# Neural-network predictions for possibly hypothetical materials (not calculations)

ML-r2SCAN+rVV10 run on Te₆₄Si₁₉Sn₁₁S₆ glass (remark: a learned potential made the glass) finished: per-atom formation energy = -0.06 eV/atom
ML-r2SCAN+rVV10 run on BiGaS₃ in P2₁/c, #14, at a temperature of 300 K finished: κL (isotopically pure) = 1.36 W/m-K
ML-r2SCAN+rVV10 run on Ca₃O₂Cl₂ in C2/m, #12 finished: electron effective mass = 0.60 m_e
ML-r2SCAN+rVV10 run on amorphous Al53La19Y18Hf10 oxynitride with 6% N (remark: a learned potential made the glass) finished: per-atom formation energy = -3.38 eV/atom
ML-r2SCAN+rVV10 run on AgMn₃O₂ in P3̄m1, #164 finished: elastic shear modulus = 41.2 GPa
ML-DFT-HSE06 run on SrNd₂Te₂S₂ in P1̄, #2 finished: optical dielectric constant = 6.27
ML-r2SCAN+rVV10 with HSE06 band edges run on 4H SiC(112̄0) with a trigonal PtSe₂(0001) overlayer (remark: this method failed a lab check) finished: electron injection barrier = 1.84 eV
ML-DFT-r2SCAN run on KAuGa in C2/m, #12, neutral V_K center, K-rich growth conditions finished: defect formation energy = 1.40 eV
ML-DFT-r2SCAN run on SrScZrN3 in P21/m, (001) surface finished: E_vac − E_VBM = 2.75 eV
ML-DFT-r2SCAN run on Nb3Au2 on H-terminated diamond(110) finished: specific interface energy γi = 0.74 J/m²
ML-DFT-HSE06 run on PtAu₂O₅ in P2₁/c, #14, O_Au center (remark: further charges may be stable) finished: charge-state transition level (0/+) referenced to the VBM = 0.64 eV
ML-DFT-HSE06 run on GaSi₃N₅ in Pna2₁, #33 finished: estimated Eg = 4.97 eV